Machine-learning estimates, not calculations

According to ML-HSE06, Hf substituting for Ga next to substitutional Mo on the Ga sublattice in zinc-blende GaSb (F-43m) has a neutral binding energy of 0.46 eV.